According to ML-hybrid DFT (HSE06), (NH4)2K10LiMg6RhF28 in P1 has an estimated band gap E<sub>g</sub> of 4.56 eV.